These calculated values have been blurred a little, so none is exact.

Based on approximate HSE, the transition level above valence band (+3/+1) for a nearest-neighbor C$_{i}$–Ga$_{Si}$ pair in 4H-SiC (remark: at or just beyond a band edge in HSE06) is estimated at -0.02 eV.
Estimated transition level above valence band (-1/-2) for La on Hf's site next to a vacancy of O in HfZrO4 (Pc, an ordered alloy) (approximate r²SCAN): about 4.23 eV.
Note that the approximate HSE transition level above valence band (+5/+3) for a nearest-neighbor Li$_{i}$–S$_{O}$ pair in monoclinic Ga$_{2}$O$_{3}$ (remark: S_O–Li_i(+5) may not be converged) is about 1.14 eV.
As for a nearest-neighbor Si$_{Hf}$–C$_{O}$ pair in m-HfO$_{2}$ (remark: C_O–Si_Hf(+6) has rearranged away from the named sites; C_O–Si_Hf(+6) may not be converged), the transition level above valence band (+6/+4) with approximate r²SCAN comes out at about 1.4 eV.
For the transition level above valence band (-2/-3) for a nearest-neighbor Zr$_{Al}$–F$_{O}$ pair in α-Al$_{2}$O$_{3}$ (remark: some electrons of F_O–Zr_Al(-3) may be the host's own), the approximate r²SCAN value is about 6.71 eV.
What does approximate PBE0 give for the transition level above valence band (+1/0) of a nearest-neighbor V$_{N}$–O$_{N}$ pair in wurtzite AlN? 4.32 eV.
Result for F on O's site next to N on O's site in HfSiO4 (I41/amd) (remark: the host may rearrange around F_O–N_O(-2)), approximate PBE0 level, transition level above valence band (0/-2): 6.34 eV.
The approximate r²SCAN transition level above valence band (+3/+2) for a nearest-neighbor Mg$_{Al}$–C$_{O}$ pair in sapphire (Al$_{2}$O$_{3}$) (remark: the host may rearrange around C_O–Mg_Al(+3)) is 1.1 eV.
What does approximate PBE0 give for the transition level above valence band (+1/0) of Zr$_{Y}$ in cubic Y$_{2}$O$_{3}$? about 5.3 eV.
Note on V$_{Hf}$ in zircon-type HfSiO$_{4}$ (remark: the host may rearrange around v_Hf(+2); the host may rearrange around v_Hf(+1)): transition level above valence band (+2/+1) with approximate r²SCAN is -0.23 eV.
The transition level above valence band (+2/0) for a nearest-neighbor H$_{i}$–Ge$_{Ga}$ pair in hexagonal GaN, according to approximate HSE, is 2.10 eV.
Within the approximate HSE approximation, the transition level above valence band (+5/+4) for a nearest-neighbor N$_{O}$–Mg$_{Zn}$ pair in InGaZnO$_{4}$ (P2/m, No. 10, ordered alloy) (remark: Mg_Zn–N_O(+5) has rearranged away from the named sites; Mg_Zn–N_O(+5) may not be converged; Mg_Zn–N_O(+4) has rearranged away from the named sites; Mg_Zn–N_O(+4) may not be converged) takes the value about 0.67 eV.
Estimated transition level above valence band (0/-2) for a nearest-neighbor La$_{Hf}$–In$_{Hf}$ pair in monoclinic HfO$_{2}$ (P2$_{1}$/c, No. 14) (remark: the host may rearrange around In_Hf–La_Hf(0)) (approximate PBE0): 1.77 eV.
For the transition level above valence band (0/-1) of Be on Al's site next to Zn on Al's site in wurtzite AlN (P63mc), approximate HSE yields about 0.74 eV.
Evaluating the transition level above valence band (0/-2) for a nearest-neighbor Y$_{Hf}$–Y$_{Hf}$ pair in HfO$_{2}$ (Pca2$_{1}$, No. 29) with approximate HSE gives about 1.75 eV.
For Mg on In's site next to Mg on In's site in bixbyite In2O3 (Ia-3), the transition level above valence band (0/-2) expected from approximate PBE0 is about 2.33 eV.
[approximate PBE0] The transition level above valence band (-1/-3) for a nearest-neighbor H$_{i}$–V$_{O}$ pair in α-Al$_{2}$O$_{3}$ (R$\bar{3}$c, No. 167) is 8.00 eV.
According to approximate HSE, the transition level above valence band (0/-2) for a nearest-neighbor O$_{i}$–In$_{Ga}$ pair in beta-Ga$_{2}$O$_{3}$ equals 2.47 eV.
